In addition, the ML-estimated highest optical phonon frequency of OsS1.96Se0.04 is 504 cm⁻¹.